Surrogate-model predictions

monoclinic HfO2 in P21/c, F on O's site next to interstitial Ni by ML-predicted HSE06 -> binding energy of the complex formed via F_O(+1) + Ni_i(-2) → F_O–Ni_i(-1) 1.02 eV